# Approximate values from a learned model for known or invented materials (not first-principles results)

Q: What does ML-r2SCAN+rVV10 give for Mg8In7CuTe8P2Se8 (space group P-1)?
A: The effective mass of electrons is 0.193 m_e.

Q: What does ML-r2SCAN+rVV10 give for C12H8Cu2N4S3 (space group P2/c)?
A: The effective mass of electrons is 4.4 m_e.

Task: estimate the ML-DFT (r2SCAN) result for cubic K₂RbLuF₆ (space group Fm3̄m, No. 225).
Answer: effective mass of electrons 0.55 m_e

Q: What does ML-r2SCAN+rVV10 give for CaB2Se6 (space group I4mm)?
A: The effective mass of electrons is 0.96 m_e.

Q: What does ML-r2SCAN+rVV10, without spin-orbit coupling, over all directions give for Mg2ZnTe3 (space group Cc)?
A: The effective mass of electrons is 0.192 m_e.

Task: estimate the ML-r2SCAN+rVV10 result for orthorhombic NH₄PO₂F₂ (space group Pnma, No. 62).
Answer: effective mass of electrons 0.57 m_e

Task: estimate the ML-r2SCAN+rVV10 result for trigonal WMo₃S₂Se₆ (space group P3m1, No. 156).
Answer: effective mass of electrons 0.62 m_e

Task: estimate the ML-r2SCAN+rVV10 result for monoclinic Ca₂Hf₂OF₁₂ (space group Cm, No. 8).
Answer: effective mass of electrons 19.0 m_e